## MgTaNi2 [No. 123]
ML-r2SCAN results
ε_2 at 633 nm: 14.7

## Rh3Sc2S2 [No. 166]
ML-r2SCAN results
ε_2 at 633 nm: 17.9

## TaNbMoMn [No. 216]
ML-r2SCAN results
ε_2 at 633 nm: 28.1

## LaScNiBi4 [No. 115]
ML-r2SCAN+rVV10 results
ε_2 at 633 nm: 16.1